Surrogate-model predictions

Q: What does surrogate r²SCAN+rVV10 give for AuZn (111) (Pm3̄m) on CrI₃ (0001) (R3̄) (remark: this method failed a lab check: work of separation)?
A: The interface separation energy is 0.5 J/m2.